Surrogate-model predictions

baddeleyite-type HfO₂, Kᵢ–Cuᵢ complex / ML-predicted HSE06 / binding energy of the complex for Cuᵢ••• + Kᵢ• -> (Cuᵢ-Kᵢ)•••• (energy released on pairing) -0.42 eV
4H-SiC, Nᵢ–B_Si complex / ML-HSE06 / binding energy of the complex for B_Si× + Nᵢ• -> (B_Si-Nᵢ)• (energy released on pairing) 2.83 eV